Neural-network predictions for known or invented materials

ML-r2SCAN with HSE06 band edges run on RhTe2 on ZnO(000-1) (remark: this method failed a lab check) finished: electron Schottky barrier = 1.7 eV
ML-r2SCAN+rVV10 run on amorphous Ge-Se-Sb-Sn (26 at.% Se, 12 at.% Sb and 5 at.% Sn, balance Ge) (remark: a learned potential made the glass) finished: E_form = 0.0 eV atom⁻¹
ML-RPBE run on triclinic Er5Si(BO3)6 (No. 2), (11-1) face finished: ΔE_H (RPBE) = -0.1 eV
ML-r2SCAN run on orthorhombic CaAg3 (No. 63), single Ca ↔ Ag site swap, charge: 0 finished: defect formation energy E_form of a closely spaced antisite pair = 1.2 eV
ML-r2SCAN run on amorphous scandium lanthanum silicon oxide (La/(Sc+La+Si) = 0.38, Si/(Sc+La+Si) = 0.19) (remark: a learned potential made the glass) finished: estimated band gap including tail states = 4.2 eV
ML-r2SCAN run on monoclinic K4IrO4 (No. 12) finished: CBM effective mass = 18 m₀
ML-HSE06+SOC run on In0.5Al0.1875Ga0.3125As0.375P0.625/In0.5Al0.5As0.875P0.125 heterojunction, strained to In0.6875Al0.3125As (001) (remark: this method failed a lab check) finished: VBO (In0.5Al0.1875Ga0.3125As0.375P0.625 relative to In0.5Al0.5As0.875P0.125) = 0.1 eV
ML-r2SCAN+rVV10 run on Cr(110) bonded to YOF(0001) (remark: this method failed a lab check) finished: ideal work of separation = 0.6 J m⁻²
ML-r2SCAN+U+rVV10 run on trigonal WTiZrO7 (No. 147) finished: bulk elastic modulus = 69 GPa
ML-r2SCAN run on orthorhombic Ag5GeO4 (No. 36), neutral missing Ge atom, Ge-rich growth conditions finished: energy of formation = 6.4 eV
ML-r2SCAN run on triclinic SrV2TeO7 (No. 2), (001) face finished: valence band maximum below the vacuum level = 4.6 eV
ML-r2SCAN+rVV10 run on tetragonal GaGeSbO6 (No. 102) finished: CBM effective mass = 0.27 m₀
ML-r2SCAN+rVV10 run on monoclinic Pd2VSe8S (No. 11), (10-1) face finished: specific surface energy = 0.3 J m⁻²
ML-HSE06+SOC run on In0.0625Al0.0625Ga0.875Sb/In0.1875Al0.125Ga0.6875Sb heterojunction, strained to InP (001) (remark: this method failed a lab check) finished: VBO (In0.0625Al0.0625Ga0.875Sb relative to In0.1875Al0.125Ga0.6875Sb) = 0.0 eV
ML-r2SCAN+rVV10 run on amorphous Si53K21Ge19Mg7 oxide (remark: a learned potential made the glass) finished: density = 2.6 g/cm^3
ML-DD-RSH-CAM run on hexagonal gallium mononitride (No. 186), substitutional Pd impurity at the Ga site (remark: further charges may be stable) finished: acceptor level (0/-) above Ev = 2.2 eV
ML-HSE06+SOC run on Hg0.0625Zn0.1875Mg0.75S0.625Te0.375/In0.5Al0.5As0.5Sb0.5 heterojunction, strained to Zn0.8125Mg0.1875Te (001) (remark: this method failed a lab check) finished: VBO (Hg0.0625Zn0.1875Mg0.75S0.625Te0.375 relative to In0.5Al0.5As0.5Sb0.5) = -1.0 eV
ML-r2SCAN+rVV10 with HSE06 band edges run on ML TiS3 in contact with Rh(110) (remark: this method failed a lab check) finished: electron Schottky barrier = 0.2 eV
ML-r2SCAN run on Cu2HgSiTe4 (I-42m), temperature: 300 finished: κL (avg., isotopically pure, 300 K, r2SCAN-BTE) = 2.5 W/(m K)
ML-r2SCAN+rVV10 run on monoclinic LiAgSiTe3 (No. 9), (31-1) face, from the bulk band edges finished: valence band maximum below the vacuum level = 5.3 eV
ML-r2SCAN with HSE06 band edges run on Au3Cu in contact with Si(100), with segregated Ba (remark: this method failed a lab check) finished: electron Schottky barrier = 0.4 eV
ML-HSE06 run on rhombohedral Ba2MgB3Hf3S9N3 (No. 146) (remark: without LO-TO splitting) finished: highest Γ-point phonon frequency = 1376 cm⁻¹
ML-r2SCAN+rVV10 run on K(110) on MoN(10−11) (δ-MoN structure) (remark: this method failed a lab check) finished: ideal work of separation = 1.1 J m⁻²
ML-r2SCAN+rVV10 run on AlTi4N3(0001)/BaF2(111) (remark: this method failed a lab check) finished: ideal work of separation = 1.0 J m⁻²
ML-r2SCAN+rVV10 run on Y4C5(100)/CaCd2P2(0001) (remark: this method failed a lab check) finished: ideal work of separation = 1.3 J m⁻²
ML-r2SCAN run on tetragonal Ac3Nd3Ta4N12 (No. 115) (remark: without LO-TO splitting) finished: highest Γ-point phonon frequency = 787 cm⁻¹
ML-r2SCAN+rVV10 run on monolayer SnS2 on Fe(100) finished: unrelaxed work of adhesion = 6.2 J m⁻²
ML-r2SCAN run on AuPb2 in contact with ZnO(000-1) finished: interfacial energy = 0.9 J m⁻²
ML-r2SCAN+rVV10 with HSE06 band edges run on BaO(100)/BaSnO3(100) interface, coincidence cell 2 finished: VBO (BaO relative to BaSnO3) = 0.8 eV
an ML model of a dielectric-dependent hybrid+SOC run on Na0.5Ag0.5TaO3/KTa0.5Nb0.5O3 on CaTi0.75Ge0.25O3(001) (remark: this method failed a lab check) finished: CBO (KTa0.5Nb0.5O3 relative to Na0.5Ag0.5TaO3) = -0.7 eV
ML-r2SCAN run on MnCuPd4F12 (I4/m) finished: enthalpy of formation = -1.7 eV atom⁻¹
ML-HSE06 run on monoclinic CsEuW2O8 (No. 15) finished: estimated band gap = 3.6 eV